Estimated by a model fitted to DFT

Within ML-HSE06, a complex of interstitial Cu and S on the O sublattice at nearest-neighbour separation in monoclinic ZrO2 (space group P21/c) (remark: shallow levels aren't counted) is found to have a transition level for +4/+2 relative to the VBM of 1.52 eV. Br on O's site next to Zr on Hf's site in monoclinic HfO2 was studied in ML-predicted HSE06, where its binding energy for E_F pinned at the host's own trapped hole's level equals 0.06 eV. Within ML-estimated HSE06, the Na_i defect directly beside one Pd atom in place of a host Si atom in diamond cubic Si is found to have a binding energy when E_F lies at mid-gap of 0.29 eV. Within ML-HSE06, a nearest-neighbor pair of a H interstitial and substitutional Sc on the In sublattice in zinc-blende InP (remark: shallow levels aren't counted) is found to have a ε(+1/-1) above the valence band maximum of 1.31 eV.